Estimates from a network trained on simulations for real and hypothetical materials (not calculations).

Task: estimate the ML-r²SCAN with spin–orbit coupling result for NaMg2IO6 (space group P21/c).
Answer: valence-band spin-splitting strength α_v 0.0000 eV Å

Task: estimate the ML-r²SCAN result for TiPt6In5 (space group Cmmm).
Answer: product of bulk resistivity and mean free path (ρ_0λ) along the optimal axis 13.3 ×10⁻¹⁶ Ω m²

Q: What does ML-r²SCAN give for CaPtMnO6 (space group P-31c, #163)?
A: The elastic constant C44 is 48.9 GPa.

Task: estimate the ML-r²SCAN result for NiAg2O6 (space group P-31m, #162).
Answer: molecular-field ordering temperature 139 K